A fitted model's guesses for materials that may not exist (not first-principles results):

According to ML-r²SCAN+rVV10, rhombohedral TlHg3Cd3ZnGa3Se12 (space group R3, rhombohedral) has an enthalpy of formation of -0.57 eV atom⁻¹.
According to ML-DFT (r2SCAN), monoclinic Pt3O2 (space group P2_1, monoclinic) has an intrinsic resistivity at 300 K of 23.5 μΩ cm.
At the ML-r²SCAN+rVV10 with HSE06 band edges level, a CdSnP2(110) (I-42d)/SnO(001) (P4/nmm) heterostructure shows an E_v(CdSnP2) - E_v(SnO) of -0.41 eV.
According to ML-HSE06 + SOC, the InAsP (P fraction 0.6875)–In0.25Al0.75As0.875P0.125 heterointerface (substrate: ZnSe0.5625Te0.4375(001)) (remark: this method failed a lab check) has an E_c(In0.25Al0.75As0.875P0.125) - E_c(InAs0.3125P0.6875) of 0.65 eV.
According to ML-HSE06 + SOC, the Zn0.125Cd0.875S0.25Se0.75–GaAsSb (Sb fraction 0.9375) heterointerface (substrate: InAs(110)) (remark: this method failed a lab check) has an E_v(Zn0.125Cd0.875S0.25Se0.75) - E_v(GaAs0.0625Sb0.9375) of -1.55 eV.
According to ML-r²SCAN+rVV10, InP(110) (F-43m) with an InNbO4(010) (P2/c) overlayer (remark: this method failed a lab check) has an ideal work of separation (W_sep) of 0.77 J/m^2.
At the ML-DFT (r2SCAN) level, a neutral Pd vacancy in Pd3Ga7 (space group Im-3m) (Pd-rich) shows a formation enthalpy of 2.07 eV.
According to ML-DFT (r2SCAN), YCu4ZnAl2 (space group P4/mmm) has an estimated VBM–CBM gap of 0.00 eV.
At the ML-r²SCAN+rVV10 level, Mo2GaC(10-10) (P6_3/mmc) with a Ti8C5(01-12) (R-3m) overlayer (remark: this method failed a lab check) shows an ideal work of separation (W_sep) of 2.98 J/m^2.
According to ML-r²SCAN+rVV10, amorphous Al44Fe36N20 oxide (remark: a learned potential made the glass) has a density ρ of 3.93 g/cm^3.
At the ML-r²SCAN+rVV10 level, YON glass (45.4 at.% Y, 27.9 at.% O and 26.8 at.% N) (remark: a learned potential made the glass) shows a density ρ of 4.98 g/cm^3.
According to ML-HSE06 + SOC, In0.8125Ga0.1875As0.1875P0.8125/In0.4375Ga0.5625As on Al0.5625Ga0.4375Sb(001) (remark: this method failed a lab check) has an E_v(In0.8125Ga0.1875As0.1875P0.8125) - E_v(In0.4375Ga0.5625As) of -0.28 eV.